Properties predicted by machine learning for real and hypothetical materials (not calculations):

Task: estimate the ML-HSE06+SOC result for the In$_x$Ga$_{1-x}$As (x = 0.6875)/In$_x$Al$_{1-x}$As (x = 0.4375) heterojunction, coherently strained to (001)-oriented GaSb (remark: this method failed a lab check).
Answer: valence-band edge of In$_{0.6875}$Ga$_{0.3125}$As above that of In$_{0.4375}$Al$_{0.5625}$As 0.20 eV

Q: What does ML-HSE06+SOC give for the Cd$_x$Zn$_{1-x}$O (x = 0.125)/Mg$_x$Zn$_{1-x}$O (x = 0.375) heterojunction, coherently strained to (0001)-oriented GaN (remark: this method failed a lab check)?
A: The valence-band edge of Cd$_{0.125}$Zn$_{0.875}$O above that of Mg$_{0.375}$Zn$_{0.625}$O is 0.39 eV.

Task: estimate the ML-HSE06+SOC result for the Hg$_{0.125}$Mg$_{0.875}$S$_{0.75}$Se$_{0.25}$/AlAs$_{1-x}$Sb$_x$ (x = 0.4375) heterojunction, coherently strained to (001)-oriented GaSb (remark: this method failed a lab check).
Answer: valence-band edge of Hg$_{0.125}$Mg$_{0.875}$S$_{0.75}$Se$_{0.25}$ above that of AlAs$_{0.5625}$Sb$_{0.4375}$ -1.66 eV

Task: estimate the ML-HSE06+SOC result for the AlAs$_{1-x}$P$_x$ (x = 0.125)/Hg$_x$Mg$_{1-x}$S (x = 0.1875) heterojunction, coherently strained to (110)-oriented GaAs (remark: this method failed a lab check).
Answer: valence-band edge of AlAs$_{0.875}$P$_{0.125}$ above that of Hg$_{0.1875}$Mg$_{0.8125}$S 1.55 eV

Q: What does ML-HSE06+SOC give for the Al$_x$Ga$_{1-x}$N (x = 0.1875)/ZnO heterojunction, coherently strained to (0001)-oriented ZnO (remark: this method failed a lab check)?
A: The valence-band edge of Al$_{0.1875}$Ga$_{0.8125}$N above that of ZnO is -0.12 eV.

Task: estimate the ML-HSE06+SOC result for the Al$_x$Ga$_{1-x}$Sb (x = 0.4375)/In$_{0.5}$Ga$_{0.5}$As$_{0.3125}$P$_{0.6875}$ heterojunction, coherently strained to (001)-oriented In$_{0.25}$Al$_{0.75}$As (remark: this method failed a lab check).
Answer: valence-band edge of Al$_{0.4375}$Ga$_{0.5625}$Sb above that of In$_{0.5}$Ga$_{0.5}$As$_{0.3125}$P$_{0.6875}$ 1.07 eV

Q: What does ML-HSE06+SOC give for the Al$_x$Ga$_{1-x}$As (x = 0.75)/MgS$_{1-x}$Se$_x$ (x = 0.3125) heterojunction, coherently strained to (001)-oriented GaAs (remark: this method failed a lab check)?
A: The valence-band edge of Al$_{0.75}$Ga$_{0.25}$As above that of MgS$_{0.6875}$Se$_{0.3125}$ is 1.94 eV.

Q: What does ML-HSE06+SOC give for the GaAs$_{1-x}$Sb$_x$ (x = 0.625)/In$_{0.125}$Ga$_{0.875}$As$_{0.625}$Sb$_{0.375}$ heterojunction, coherently strained to (001)-oriented GaAs (remark: this method failed a lab check)?
A: The valence-band edge of GaAs$_{0.375}$Sb$_{0.625}$ above that of In$_{0.125}$Ga$_{0.875}$As$_{0.625}$Sb$_{0.375}$ is 0.19 eV.

Task: estimate the ML-HSE06+SOC result for the In$_{0.1875}$Ga$_{0.8125}$As$_{0.6875}$Sb$_{0.3125}$/AlP$_{1-x}$Sb$_x$ (x = 0.6875) heterojunction, coherently strained to (001)-oriented In$_{0.75}$Al$_{0.25}$As (remark: this method failed a lab check).
Answer: valence-band edge of In$_{0.1875}$Ga$_{0.8125}$As$_{0.6875}$Sb$_{0.3125}$ above that of AlP$_{0.3125}$Sb$_{0.6875}$ 0.33 eV

Task: estimate the ML-HSE06+SOC result for GaP0.25Sb0.75/Al0.5Ga0.5As on GaP(110) (remark: this method failed a lab check).
Answer: valence-band edge of GaP$_{0.25}$Sb$_{0.75}$ above that of Al$_{0.5}$Ga$_{0.5}$As 1.19 eV

Task: estimate the ML-HSE06+SOC result for In0.75Ga0.25As0.75Sb0.25/In0.5625Al0.4375As on GaSb(001) (remark: this method failed a lab check).
Answer: valence-band edge of In$_{0.75}$Ga$_{0.25}$As$_{0.75}$Sb$_{0.25}$ above that of In$_{0.5625}$Al$_{0.4375}$As 0.31 eV

Q: What does ML-HSE06+SOC give for the Al$_{0.6875}$Ga$_{0.3125}$P$_{0.625}$Sb$_{0.375}$/GaAs$_{1-x}$P$_x$ (x = 0.375) heterojunction, coherently strained to (110)-oriented GaAs (remark: this method failed a lab check)?
A: The valence-band edge of Al$_{0.6875}$Ga$_{0.3125}$P$_{0.625}$Sb$_{0.375}$ above that of GaAs$_{0.625}$P$_{0.375}$ is 0.13 eV.

Q: What does ML-HSE06+SOC give for the In$_x$Ga$_{1-x}$As (x = 0.375)/Hg$_x$Zn$_{1-x}$Se (x = 0.375) heterojunction, coherently strained to (001)-oriented GaAs (remark: this method failed a lab check)?
A: The valence-band edge of In$_{0.375}$Ga$_{0.625}$As above that of Hg$_{0.375}$Zn$_{0.625}$Se is 0.56 eV.

Q: What does ML-HSE06+SOC give for the In$_x$Ga$_{1-x}$N (x = 0.375)/AlN heterojunction, coherently strained to (10$\bar{1}$0)-oriented Al$_{0.25}$Ga$_{0.75}$N (remark: this method failed a lab check)?
A: The valence-band edge of In$_{0.375}$Ga$_{0.625}$N above that of AlN is 1.12 eV.

Task: estimate the ML-HSE06+SOC result for InSb/In0.375Ga0.625Sb on AlAs0.0625Sb0.9375(110) (remark: this method failed a lab check).
Answer: valence-band edge of InSb above that of In$_{0.375}$Ga$_{0.625}$Sb 0.22 eV

Task: estimate the ML-HSE06+SOC result for the GaAs$_{1-x}$Sb$_x$ (x = 0.9375)/ZnTe heterojunction, coherently strained to (001)-oriented GaAs (remark: this method failed a lab check).
Answer: valence-band edge of GaAs$_{0.0625}$Sb$_{0.9375}$ above that of ZnTe 0.79 eV

Task: estimate the ML-HSE06+SOC result for the Zn$_{0.875}$Cd$_{0.125}$S$_{0.3125}$Se$_{0.6875}$/GaAs$_{0.1875}$P$_{0.1875}$Sb$_{0.625}$ heterojunction, coherently strained to (001)-oriented InP (remark: this method failed a lab check).
Answer: valence-band edge of Zn$_{0.875}$Cd$_{0.125}$S$_{0.3125}$Se$_{0.6875}$ above that of GaAs$_{0.1875}$P$_{0.1875}$Sb$_{0.625}$ -1.31 eV

Q: What does ML-HSE06+SOC give for In0.375Al0.375Ga0.25P/In0.75Al0.25P on Ge(110) (remark: this method failed a lab check)?
A: The valence-band edge of In$_{0.375}$Al$_{0.375}$Ga$_{0.25}$P above that of In$_{0.75}$Al$_{0.25}$P is -0.19 eV.

Task: estimate the ML-HSE06+SOC result for the Al$_{0.0625}$Ga$_{0.9375}$As$_{0.5625}$Sb$_{0.4375}$/GaAs heterojunction, coherently strained to (001)-oriented InP (remark: this method failed a lab check).
Answer: valence-band edge of Al$_{0.0625}$Ga$_{0.9375}$As$_{0.5625}$Sb$_{0.4375}$ above that of GaAs 0.16 eV

Task: estimate the ML-HSE06+SOC result for the Si$_{1-x}$Sn$_x$ (x = 0.125)/Al$_x$Ga$_{1-x}$As (x = 0.6875) heterojunction, coherently strained to (110)-oriented Ge (remark: this method failed a lab check).
Answer: valence-band edge of Si$_{0.875}$Sn$_{0.125}$ above that of Al$_{0.6875}$Ga$_{0.3125}$As 0.51 eV

Q: What does ML-HSE06+SOC give for the In$_{0.125}$Al$_{0.875}$As$_{0.3125}$Sb$_{0.6875}$/Hg$_{0.375}$Cd$_{0.625}$S$_{0.625}$Se$_{0.0625}$Te$_{0.3125}$ heterojunction, coherently strained to (001)-oriented InAs (remark: this method failed a lab check)?
A: The valence-band edge of In$_{0.125}$Al$_{0.875}$As$_{0.3125}$Sb$_{0.6875}$ above that of Hg$_{0.375}$Cd$_{0.625}$S$_{0.625}$Se$_{0.0625}$Te$_{0.3125}$ is 0.54 eV.

Task: estimate the ML-HSE06+SOC result for the In$_x$Al$_{1-x}$As (x = 0.0625)/GaAs$_{1-x}$P$_x$ (x = 0.875) heterojunction, coherently strained to (001)-oriented InP (remark: this method failed a lab check).
Answer: valence-band edge of In$_{0.0625}$Al$_{0.9375}$As above that of GaAs$_{0.125}$P$_{0.875}$ -0.37 eV

Task: estimate the ML-HSE06+SOC result for the In$_x$Ga$_{1-x}$As (x = 0.8125)/AlP$_{1-x}$Sb$_x$ (x = 0.5625) heterojunction, coherently strained to (001)-oriented InP (remark: this method failed a lab check).
Answer: valence-band edge of In$_{0.8125}$Ga$_{0.1875}$As above that of AlP$_{0.4375}$Sb$_{0.5625}$ 0.14 eV

Task: estimate the ML-HSE06+SOC result for Zn0.5625Cd0.4375Se/AlSb on GaSb(001) (remark: this method failed a lab check).
Answer: valence-band edge of Zn$_{0.5625}$Cd$_{0.4375}$Se above that of AlSb -1.02 eV

Q: What does ML-HSE06+SOC give for the MgSe/Hg$_x$Cd$_{1-x}$Se (x = 0.625) heterojunction, coherently strained to (110)-oriented GaSb (remark: this method failed a lab check)?
A: The valence-band edge of MgSe above that of Hg$_{0.625}$Cd$_{0.375}$Se is -1.16 eV.

Task: estimate the ML-HSE06+SOC result for the AlP$_{1-x}$Sb$_x$ (x = 0.375)/In$_x$Ga$_{1-x}$As (x = 0.75) heterojunction, coherently strained to (001)-oriented InP (remark: this method failed a lab check).
Answer: valence-band edge of AlP$_{0.625}$Sb$_{0.375}$ above that of In$_{0.75}$Ga$_{0.25}$As -0.15 eV

Q: What does ML-HSE06+SOC give for the Si$_{1-x}$Ge$_x$ (x = 0.96875)/GaAs heterojunction, coherently strained to (001)-oriented In$_{0.125}$Al$_{0.875}$As (remark: this method failed a lab check)?
A: The valence-band edge of Si$_{0.03125}$Ge$_{0.96875}$ above that of GaAs is 0.55 eV.

Task: estimate the ML-HSE06+SOC result for the In$_{0.0625}$Al$_{0.875}$Ga$_{0.0625}$Sb/Al$_{0.25}$Ga$_{0.75}$As$_{0.4375}$Sb$_{0.5625}$ heterojunction, coherently strained to (001)-oriented AlAs$_{0.6875}$Sb$_{0.3125}$ (remark: this method failed a lab check).
Answer: valence-band edge of In$_{0.0625}$Al$_{0.875}$Ga$_{0.0625}$Sb above that of Al$_{0.25}$Ga$_{0.75}$As$_{0.4375}$Sb$_{0.5625}$ 0.18 eV

Task: estimate the ML-HSE06+SOC result for the In$_{0.4375}$Ga$_{0.5625}$As$_{0.4375}$Sb$_{0.5625}$/InAs$_{0.1875}$P$_{0.5}$Sb$_{0.3125}$ heterojunction, coherently strained to (001)-oriented InAs (remark: this method failed a lab check).
Answer: valence-band edge of In$_{0.4375}$Ga$_{0.5625}$As$_{0.4375}$Sb$_{0.5625}$ above that of InAs$_{0.1875}$P$_{0.5}$Sb$_{0.3125}$ 0.24 eV

Task: estimate the ML-HSE06+SOC result for the In$_x$Al$_{1-x}$Sb (x = 0.25)/ZnSe$_{1-x}$Te$_x$ (x = 0.625) heterojunction, coherently strained to (001)-oriented ZnTe (remark: this method failed a lab check).
Answer: valence-band edge of In$_{0.25}$Al$_{0.75}$Sb above that of ZnSe$_{0.375}$Te$_{0.625}$ 0.73 eV

Q: What does ML-HSE06+SOC give for In0.125Al0.3125Ga0.5625P/In0.125Al0.625Ga0.25P on Al0.0625Ga0.9375As(001) (remark: this method failed a lab check)?
A: The valence-band edge of In$_{0.125}$Al$_{0.3125}$Ga$_{0.5625}$P above that of In$_{0.125}$Al$_{0.625}$Ga$_{0.25}$P is 0.18 eV.

Q: What does ML-HSE06+SOC give for InAs0.375P0.625/AlAs0.875Sb0.125 on InAs(110) (remark: this method failed a lab check)?
A: The valence-band edge of InAs$_{0.375}$P$_{0.625}$ above that of AlAs$_{0.875}$Sb$_{0.125}$ is -0.09 eV.